Calculated results with some random noise added

approximate HSE run on m-hafnia, pair made of a lithium interstitial defect and an indium dopant on a hafnium site (remark: some electrons of In_Hf–Li_i(-2) may be the host's own; some electrons of Li_i(-1) may be the host's own) finished: association energy (> 0 is attractive) for (In_Hf-Li_i)′′ formed from In_Hf′ + Li_i′ = 0.31 eV